Machine-learning estimates, not calculations

According to surrogate r2SCAN+rVV10, L12 NbRh<sub>3</sub>(110) covered by 413 MAX phase AlTi<sub>4</sub>N<sub>3</sub>(0001) has a work of separation of 5.26 J/m².
According to surrogate r2SCAN+rVV10, trigonal La<sub>2</sub>O<sub>3</sub>(01-11) covered by InSe(0001) (P6<sub>3</sub>/mmc) has a work of separation of 0.38 J/m².
According to surrogate r2SCAN+rVV10, orthorhombic Pt<sub>3</sub>Ge<sub>2</sub>(100) covered by AlB2-type YSi<sub>2</sub>(11-20) has a work of separation of 3.11 J/m².
According to surrogate r2SCAN+rVV10, rhombohedral KNdS<sub>2</sub>(0001) covered by fcc Cu(110) (remark: this method failed a lab check: work of separation) has a work of separation of 0.42 J/m².
At the surrogate r2SCAN+rVV10 level, cubic KCl(100) covered by tetragonal MnIr(112) (remark: this method failed a lab check: work of separation) shows a work of separation of 0.63 J/m².
At the surrogate r2SCAN+rVV10 level, C15 YPt<sub>2</sub>(110) covered by bcc Cr(100) shows a work of separation of 3.47 J/m².
At the surrogate r2SCAN+rVV10 level, P63/mmc Ta2GaC(0001) on Fdd2 Sr3P4(100) (remark: this method failed a lab check: work of separation) shows a work of separation of 3.26 J/m².
At the surrogate r2SCAN+rVV10 level, trigonal Zr<sub>5</sub>Te<sub>6</sub>(10-11) covered by tetragonal CrO<sub>2</sub>(110) shows a work of separation of 1.64 J/m².
At the surrogate r2SCAN+rVV10 level, SiO<sub>2</sub>(101) (I-42d) covered by orthorhombic ScAlO<sub>3</sub>(110) shows a work of separation of 3.44 J/m².
At the surrogate r2SCAN+rVV10 level, a Zr(0001) coating on ZnF<sub>2</sub>(110) (remark: this method failed a lab check: a work of adhesion's change between two substrates) shows a work of separation of 1.8 J/m².
At the surrogate r2SCAN+rVV10 level, P-3m1 Ho2O2Se(01-11) on Fd-3m C(100) shows a work of separation of 1.98 J/m².
At the surrogate r2SCAN+rVV10 level, cubic RbCl(100) covered by orthorhombic CaCl<sub>2</sub>(100) shows a work of separation of 0.16 J/m².